Machine-learning estimates, not calculations

- Ag (110) (Fm-3m)/Cu (100) (Fm-3m): ML-predicted r2SCAN+rVV10 work of separation 2.39 J/m²